# Predictions of a model fitted to DFT

ML-r2SCAN gives glassy Nb2O5-doped B2O3 (15 mol% Nb2O5) (remark: a learned potential made the glass) a low-frequency dielectric constant of 5.38.
ML-r²SCAN+U predicts that Co2Nb2O7 in P-1 has an E_form of -2.33 eV atom⁻¹.
ML-r2SCAN predicts that TiZn(111) surface in Pm-3m has an E_vac − EF of 3.92 eV.
ML-r²SCAN+rVV10 predicts that Cs3RbTa4Br24(3-1-21) surface in R-3 has a γ_surf of 0.17 J m⁻².
ML-r2SCAN predicts that YRu6P4(10-10) surface in P-6m2 has a γ_surf of 2.10 J m⁻².
ML-r2SCAN gives Sr2Mg(BO3)2 in C2/m (at 300 K) a monoisotopic lattice thermal conductivity of 4.7 W/(m K).
ML-PBEsol predicts that the (30-1) surface of Pt5Se4 in P21/c has an E_vac − EF of 5.29 eV.
ML-r2SCAN predicts that the (331) surface of Lu2RuAl in Fm-3m has a γ_surf of 1.47 J m⁻².
ML-HSE06 gives amorphous Si79Ti21 oxide (remark: a learned potential made the glass) a predicted energy gap including band tails of 5.10 eV.
ML-r2SCAN predicts that glassy Hf0.4La0.31Bi0.29O0.68N0.68 (remark: a learned potential made the glass) has a low-frequency dielectric constant of 26.1.
ML-r2SCAN gives a PdGe/Ga2AsSb(110) stack an interface energy per unit area of 0.55 J m⁻².
ML-r²SCAN+rVV10 with HSE06 band edges gives Be(0001)/K-terminated KMgF3(001) an Ec − EF at the interface of 6.21 eV.